Estimates from a network trained on simulations for possibly hypothetical materials.

With ML-r²SCAN, we obtain for tetragonal iridium ruthenium oxide Ir2Ru5O16 (I4mm) a vibrational free energy F_vib at T = 100 K of 75.3 meV atom⁻¹. Calculations on orthorhombic rubidium lithium thorium selenide RbLiThSe3 (Cmcm) with ML-r²SCAN yield a vibrational free energy F_vib at T = 100 K of 19.6 meV atom⁻¹.